Formula, Symmetry, System, Theory, Result
MgGeSeO6, "P-31c, No. 163", -, ML-r2SCAN, mean lattice thermal conductivity with one isotope of each element at 300 K by the Boltzmann equation in r2SCAN 15.1 W/(m K)
In2Re2O7 (indium rhenium oxide), "Fd-3m, No. 227", at 300 K, ML-r2SCAN, isotopically pure lattice thermal conductivity 2.28 W/(m K)
Li4CaO3 (lithium calcium oxide), "R-3m, No. 166", -, ML-r2SCAN, mean lattice thermal conductivity with one isotope of each element at 300 K by the Boltzmann equation in r2SCAN 7.5 W/(m K)
RaTiN2 (radium titanium nitride), "P4/nmm, No. 129", at 300 K, ML-r2SCAN+rVV10, isotopically pure lattice thermal conductivity 9.1 W/(m K)